We used a machine-learned model to estimate what the named method would give for every value below; these are not calculations or measurements. Some random noise has been added.

In this work, the relaxed work of separation (impurity left on the energetically preferred surface) for a film of In(101) on X1 oxyorthosilicate-type La2SiO5(-101) with an amount of Mg equivalent to 0.43 ML at the interface (remark: not checked against measurements) at the ML-predicted DFT (r2SCAN) level is 0.82 J/m².
Within ML-predicted r2SCAN+rVV10, the work of separation for Rh(111) deposited over 12.7 atoms/nm² of Mn on β-YF3-type YF3(010) (remark: this method failed a lab check: a work of adhesion's change between two substrates) comes to about 0.8 J/m².
Next is fluorite-type NiSi2(111) coated with TiAl(101), with S at a dose of 7.0e14 cm^-2 at the boundary (remark: not checked against measurements), where ML-predicted DFT (r2SCAN) puts the relaxed separation work (lower of the values for leaving the impurity on the film or on the substrate) at 0.3 J/m².
The value we adopt for the ML-predicted DFT (r2SCAN) interfacial work of separation of a layer of Ti(0001) on a substrate of FeB-type TiB(210) with 6.0e14 atoms/cm² of B sandwiched between them (remark: not checked against measurements) is about 4.88 J/m².
